Estimates for ideal, clean interfaces

| compound | functional | remark | result |
|---|---|---|---|
| Fm-3m Au(111) on P63/mcm Zr5Si3(0001) | surrogate r2SCAN+rVV10 | - | work of separation (WoS) 3.61 J m-2 |
| Ti2AlN(0001) (P63/mmc)/Hf3AlN(001) (Cmcm) stack | surrogate r2SCAN+rVV10 | - | work of separation (WoS) 3.94 J m-2 |
| Nb3Sn(110) (Pm-3n)/Rh2O3(001) (Pbcn) stack | surrogate r2SCAN+rVV10 | this method failed a lab check: work of separation | work of separation (WoS) 5.8 J m-2 |
| R-3m PtTe(0001) on Pnma ZrPtGe(001) | surrogate r2SCAN+rVV10 | - | work of separation (WoS) 1.56 J m-2 |
| MoB2(01-12) (R-3m)/Rb2PtS2(011) (Immm) stack | surrogate r2SCAN+rVV10 | this method failed a lab check: work of separation | work of separation (WoS) 1.01 J m-2 |
| Sr(001) in contact with B-terminated aluminium diboride-type MgB2(10−14) | surrogate r2SCAN+rVV10 | this method has passed no lab check, and failed one on pairs that react | interfacial cleavage energy 1.67 J m-2 |
| Zn(0001) (P63/mmc)/BaZrO3(100) (Pm-3m) stack | surrogate r2SCAN+rVV10 | this method failed a lab check: work of separation | work of separation (WoS) 0.82 J m-2 |
| WN(0001) (P-6m2)/Bi2Ir2O7(100) (Fd-3m) stack | surrogate r2SCAN+rVV10 | - | work of separation (WoS) 2.72 J m-2 |